Q: What does ML-r2SCAN with HSE06's shift give for melt-quenched amorphous AlHfSiON (28.5 at.% Al, 8 at.% Hf, 5.5 at.% Si, 34.8 at.% O and 23.2 at.% N) (remark: a learned potential made the glass; this method failed a lab check)?
A: The estimated optical band gap E_g from the Tauc plot is 4.3 eV.

Q: What does ML-r2SCAN with HSE06's shift give for melt-quenched amorphous zirconium lanthanum oxide (Zr₀.₉₃La₀.₀₇O₁.₉₆₅) (remark: a learned potential made the glass; this method failed a lab check)?
A: The estimated optical band gap E_g from the Tauc plot is 5.1 eV.

Task: estimate the ML-r2SCAN with HSE06's shift result for amorphous Si92N8 oxide (remark: a learned potential made the glass; this method failed a lab check).
Answer: estimated optical band gap E_g from the Tauc plot 7.4 eV

Q: What does ML-r2SCAN with HSE06's shift give for amorphous Hf49Ti26Ga25 oxide (remark: a learned potential made the glass; this method failed a lab check)?
A: The estimated optical band gap E_g from the Tauc plot is 4.3 eV.

Q: What does ML-r2SCAN with HSE06's shift give for melt-quenched amorphous tantalum titanium niobium oxide (Ti/(Ta+Ti+Nb) = 0.27, Nb/(Ta+Ti+Nb) = 0.2) (remark: a learned potential made the glass; this method failed a lab check)?
A: The estimated optical band gap E_g from the Tauc plot is 4.3 eV.

Q: What does ML-r2SCAN with HSE06's shift give for amorphous La51Al49 oxynitride with 50% N (remark: a learned potential made the glass; this method failed a lab check)?
A: The estimated optical band gap E_g from the Tauc plot is 3.3 eV.

Task: estimate the ML-r2SCAN with HSE06's shift result for melt-quenched amorphous titanium niobium silicon oxide (Nb/(Ti+Nb+Si) = 0.29, Si/(Ti+Nb+Si) = 0.19) (remark: a learned potential made the glass; this method failed a lab check).
Answer: estimated optical band gap E_g from the Tauc plot 4.2 eV

Q: What does ML-r2SCAN with HSE06's shift give for melt-quenched amorphous SiAlBON (24.6 at.% Si, 9.4 at.% Al, 5.1 at.% B, 40.8 at.% O and 20.1 at.% N) (remark: a learned potential made the glass; this method failed a lab check)?
A: The estimated optical band gap E_g from the Tauc plot is 5.5 eV.

Q: What does ML-r2SCAN with HSE06's shift give for amorphous Sr51Bi25Co24 oxide (remark: a learned potential made the glass; this method failed a lab check)?
A: The estimated optical band gap E_g from the Tauc plot is 3.4 eV.

Task: estimate the ML-r2SCAN with HSE06's shift result for melt-quenched amorphous SiAlYON (24.6 at.% Si, 10.5 at.% Al, 2.2 at.% Y, 51.4 at.% O and 11.3 at.% N) (remark: a learned potential made the glass; this method failed a lab check).
Answer: estimated optical band gap E_g from the Tauc plot 5.7 eV

Task: estimate the ML-r2SCAN with HSE06's shift result for amorphous Al53Ba34Si13 oxide (remark: a learned potential made the glass; this method failed a lab check).
Answer: estimated optical band gap E_g from the Tauc plot 5.5 eV

Q: What does ML-r2SCAN with HSE06's shift give for amorphous Ge30Zr16Te54 (remark: a learned potential made the glass; this method failed a lab check)?
A: The estimated optical band gap E_g from the Tauc plot is 0.8 eV.

Task: estimate the ML-r2SCAN with HSE06's shift result for melt-quenched amorphous NbON (32.7 at.% Nb, 38.4 at.% O and 28.9 at.% N) (remark: a learned potential made the glass; this method failed a lab check).
Answer: estimated optical band gap E_g from the Tauc plot 2.9 eV

Q: What does ML-r2SCAN with HSE06's shift give for melt-quenched amorphous calcium silicon indium oxide (Si/(Ca+Si+In) = 0.45, In/(Ca+Si+In) = 0.1) (remark: a learned potential made the glass; this method failed a lab check)?
A: The estimated optical band gap E_g from the Tauc plot is 5.1 eV.

Task: estimate the ML-r2SCAN with HSE06's shift result for melt-quenched amorphous tantalum silicon niobium oxide (Ta₀.₈Si₀.₁₇Nb₀.₀₃O₂.₄₁₅) (remark: a learned potential made the glass; this method failed a lab check).
Answer: estimated optical band gap E_g from the Tauc plot 4.7 eV

Task: estimate the ML-r2SCAN with HSE06's shift result for amorphous Sc47Ta36Hf17 oxide (remark: a learned potential made the glass; this method failed a lab check).
Answer: estimated optical band gap E_g from the Tauc plot 4.9 eV

Task: estimate the ML-r2SCAN with HSE06's shift result for amorphous Sb20Ge22In8Se50 (remark: a learned potential made the glass; this method failed a lab check).
Answer: estimated optical band gap E_g from the Tauc plot 0.8 eV

Q: What does ML-r2SCAN with HSE06's shift give for melt-quenched amorphous aluminum silicon strontium oxide (Si/(Al+Si+Sr) = 0.26, Sr/(Al+Si+Sr) = 0.11) (remark: a learned potential made the glass; this method failed a lab check)?
A: The estimated optical band gap E_g from the Tauc plot is 5.9 eV.

Task: estimate the ML-r2SCAN with HSE06's shift result for amorphous Hf51Ni42B7 oxynitride with 62% N (remark: a learned potential made the glass; this method failed a lab check).
Answer: estimated optical band gap E_g from the Tauc plot 2.9 eV

Task: estimate the ML-r2SCAN with HSE06's shift result for amorphous Al76Zr17Si7 oxide (remark: a learned potential made the glass; this method failed a lab check).
Answer: estimated optical band gap E_g from the Tauc plot 5.6 eV

Task: estimate the ML-r2SCAN with HSE06's shift result for melt-quenched amorphous SiBBaYON (32.5 at.% Si, 3.9 at.% B, 3.5 at.% Ba, 3.5 at.% Y, 11.3 at.% O and 45.4 at.% N) (remark: a learned potential made the glass; this method failed a lab check).
Answer: estimated optical band gap E_g from the Tauc plot 4.3 eV

Task: estimate the ML-r2SCAN with HSE06's shift result for amorphous As13Ag11Se76 (remark: a learned potential made the glass; this method failed a lab check).
Answer: estimated optical band gap E_g from the Tauc plot 1.0 eV

Task: estimate the ML-r2SCAN with HSE06's shift result for melt-quenched amorphous Se-Ge-Te-Sb (27 at.% Ge, 15 at.% Te and 13 at.% Sb, balance Se) (remark: a learned potential made the glass; this method failed a lab check).
Answer: estimated optical band gap E_g from the Tauc plot 1.1 eV

Task: estimate the ML-r2SCAN with HSE06's shift result for melt-quenched amorphous tantalum zirconium oxide (Ta₀.₈₃Zr₀.₁₇O₂.₄₁₅) (remark: a learned potential made the glass; this method failed a lab check).
Answer: estimated optical band gap E_g from the Tauc plot 4.7 eV

Q: What does ML-r2SCAN with HSE06's shift give for amorphous Sb76Mg13W11 oxide (remark: a learned potential made the glass; this method failed a lab check)?
A: The estimated optical band gap E_g from the Tauc plot is 3.4 eV.

Q: What does ML-r2SCAN with HSE06's shift give for amorphous Fe58Hf25Y17 oxynitride with 24% N (remark: a learned potential made the glass; this method failed a lab check)?
A: The estimated optical band gap E_g from the Tauc plot is 3.4 eV.

Task: estimate the ML-r2SCAN with HSE06's shift result for amorphous B9Te57Se34 (remark: a learned potential made the glass; this method failed a lab check).
Answer: estimated optical band gap E_g from the Tauc plot 0.7 eV

Q: What does ML-r2SCAN with HSE06's shift give for melt-quenched amorphous aluminum titanium silicon oxide (Ti/(Al+Ti+Si) = 0.23, Si/(Al+Ti+Si) = 0.06) (remark: a learned potential made the glass; this method failed a lab check)?
A: The estimated optical band gap E_g from the Tauc plot is 4.4 eV.

Task: estimate the ML-r2SCAN with HSE06's shift result for melt-quenched amorphous S-In-Te (35 at.% In and 23 at.% Te, balance S) (remark: a learned potential made the glass; this method failed a lab check).
Answer: estimated optical band gap E_g from the Tauc plot 1.1 eV

Task: estimate the ML-r2SCAN with HSE06's shift result for melt-quenched amorphous Te-Al-Ag (24 at.% Al and 21 at.% Ag, balance Te) (remark: a learned potential made the glass; this method failed a lab check).
Answer: estimated optical band gap E_g from the Tauc plot 1.3 eV

Q: What does ML-r2SCAN with HSE06's shift give for melt-quenched amorphous S-Te-Si (36 at.% Te and 11 at.% Si, balance S) (remark: a learned potential made the glass; this method failed a lab check)?
A: The estimated optical band gap E_g from the Tauc plot is 0.9 eV.

Task: estimate the ML-r2SCAN with HSE06's shift result for melt-quenched amorphous SiHfON (18.6 at.% Si, 17.9 at.% Hf, 44.4 at.% O and 19 at.% N) (remark: a learned potential made the glass; this method failed a lab check).
Answer: estimated optical band gap E_g from the Tauc plot 4.3 eV